Surrogate-model predictions

compound	space group	system	functional	remark	result
wurtzite AlN	-	Hf-Mn pair (Hf_Al–Mn_Al)	surrogate hybrid DFT (HSE06)	shallow levels aren't counted	(1-/0) defect level below the bottom of the conduction band 0.46 eV
GaSb-I	-	Cd-Cl pair (Cd_Ga–Cl_i)	ML-predicted hybrid DFT (HSE06)	shallow levels aren't counted	(2-/0) defect level above the top of the valence band 0.61 eV
CdTe	F-43m	diffusion of Te-site N via Te vacancies, zinc-blende, q = +1	ML-estimated DFT (r2SCAN)	-	migration barrier 1.53 eV
alpha-quartz SiO2	P3221	Ba on Si's site next to F on O's site	ML-predicted hybrid DFT (HSE06)	-	association energy for neutral defects (isolated defects minus complex) 6.5 eV
Sc2O3	Ia-3	Pd interstitial migration, bixbyite, q = 0	ML-predicted DFT (r2SCAN)	-	migration barrier 0.91 eV
SiC	F-43m	Mg interstitial migration, 3C, q = +2	ML-predicted DFT (r2SCAN)	-	migration barrier 2.53 eV
c-Si	-	Si-Si pair (Si_i–Si_i)	estimated hybrid DFT (HSE06)	-	association energy for neutral defects (isolated defects minus complex) 3.64 eV
Y2O3	Ia-3	F interstitial migration, bixbyite, q = +1	ML-predicted DFT (r2SCAN)	-	migration barrier 1.99 eV